Estimates, from a fitted model

Columns: ML-estimated bandgap [eV]; ML-estimated formation energy [eV/atom]; ML-estimated room-temperature thermal conductivity [W/(m K)]; ML-estimated atomic volume [Å³]; ML-estimated melting point [kelvins]
KSbTe2: 0.50, -0.56, 0.80, 35, 913
Rb2Sb3: 0.62, -0.40, 0.88, 42, 812
GaSb0.56As0.44: 0.76, -0.29, 11.3, 26, 1110
KEr2AsS7: 2.44, -1.3, 1.05, 24, 1130
Si3Sb4O12: 4.69, -2.3, 3.57, 14.5, 1256
Sr2GeI6: 2.79, -1.3, 0.412, 41, 813
CdFeSeO: 1.56, -0.9, 2.89, 18.6, 1431
Cu0.9Ni0.1F2: 3.73, -1.9, 3.01, 11.5, 1062